ML estimates for real and hypothetical materials.

When a VN(100) contact to 1L-MoS2 is calculated with ML-r²SCAN+rVV10 with HSE06 band edges (remark: this method failed a lab check), the Schottky barrier to the conduction band is 0.2 eV.